Estimated by a model fitted to DFT

{"formula": "zirconium (0001)/lanthanum fluorosulfide (001)", "xc": "estimated r2SCAN+rVV10", "remark": "this method failed a lab check: work of separation", "interfacial work of separation [J/m^2]": 2.15}